We used a machine-learned model to estimate what the named method would give for every value below; these are not calculations or measurements. Some random noise has been added.

Going by ML-HSE06, the complex binding energy (sum of the two neutral formation energies minus that of the neutral pair) for a pair of adjacent defects in zinc-blende InP comprising the Pt-on-In substitution and one Cl atom in place of a host P atom should be 0.7 eV.
The predicted interfacial work of separation (both surfaces relaxed, impurity retained by the one that binds it more strongly) for Pb(111)/Nb-ended NbB2(0001) (aluminium diboride structure) with 5.3e14 atoms/cm² of Cl between film and substrate (remark: this method has passed no lab check, and failed one on pairs that react), using ML-r2SCAN+rVV10, is 0.68 J/m².
Turning to an interface holding 3.8 B atoms per square nanometre between Pt(001) and X1 oxyorthosilicate-type La2SiO5(100) (remark: not checked against measurements), the ML-r2SCAN interfacial work of separation (both surfaces relaxed, impurity retained by the one that binds it more strongly) amounts to 1.2 J/m2.
The ML-HSE06 functional places the neutral complex binding energy for an extra Zn atom between lattice sites in the first coordination shell of Pt at an interstitial site in rutile TiO2 at about -0.3 eV.
Using ML-r2SCAN, we find that the bulk-to-interface transfer energy (dopant energy at the best interface site minus that in the semiconductor) for a single Zn interstitial at the boundary between Si(001) and a film of amorphous B0.9Hf0.1O1.55 (remark: an idealized interface; a learned potential made the glass) is about -1.1 eV.
[ML-HSE06] The neutral-pair binding energy (positive when the pair is more stable than its separate neutral parts) for the first-neighbour pair formed by one Cl atom in place of a host O atom and Pt at an interstitial site in SrTiO3 is about -0.3 eV.
For the pairing energy (isolated neutral defects minus neutral pair, positive if bound) of substitutional Mn with an extra Na atom between lattice sites as its nearest neighbour in Si, ML-HSE06 yields about 1.49 eV.
ML-r2SCAN+rVV10 puts the interfacial work of separation for the Cr(110)/baddeleyite-type ZrO2(111) interface after the addition of an amount of H equivalent to 0.62 ML (remark: this method failed a lab check: a work of adhesion's change between two substrates) at 1.2 J/m2.
With ML-r2SCAN+rVV10, the work of separation (relaxed, with the impurity staying on whichever surface gives the lower energy) for the Tl(0001)/TaC(001) (rock salt structure) stack with Cl at a coverage of 0.89 ML between the layers (remark: this method has passed no lab check, and failed one on pairs that react) is 0.7 J/m2.
The ML-HSE06 number for the total binding energy (fully separated minus clustered, neutral charge states throughout) of a vacancy decorated with one C and three Ga on adjacent substitutional sites in Si (Fd-3m) is 3.9 eV.
For the pairing energy (isolated neutral defects minus neutral pair, positive if bound) for Si with interstitial Nb sitting right next to substitutional P, the ML-HSE06 value is about 0.6 eV.
For the Nb interstitial placed at the NbN-on-Ge(001) interface (remark: an idealized interface), the bulk-to-interface segregation energy expected from ML-r2SCAN is -2.5 eV.
The predicted work of separation (relaxed separated slabs minus the joined interface, per unit area, with the impurity on its preferred side) for the W(110)/rutile-type IrO2(100) stack with 8.3e14 Mg atoms per square centimetre between the layers (remark: not checked against measurements), using ML-r2SCAN, is 2.6 J/m².
The dopant segregation energy for the amorphous Lu2O3/Ge(001) interface with substitutional In (remark: an idealized interface; a learned potential made the glass), according to ML-r2SCAN, is -0.27 eV.
For the Ta interstitial in the first coordination shell of a substitutional Cd atom in germanium, the ML-HSE06 association energy (energy released on pairing, with all species neutral) is 2.01 eV.
The ML-HSE06 result for the neutral-pair binding energy of Ga occupying one Sc site next to Sr occupying one Sc site in bixbyite Sc2O3 is 0.57 eV.
According to ML-r2SCAN, the minimum segregation energy (interface minus semiconductor interior, at the most favourable site) for one Cr atom in an interstitial position at the Hf/Si(110) interface (remark: an idealized interface) equals -2.2 eV.
Estimated neutral complex binding energy for an extra Ag atom between lattice sites directly beside an extra Pd atom between lattice sites in zinc-blende GaAs (ML-HSE06): about 1.1 eV.
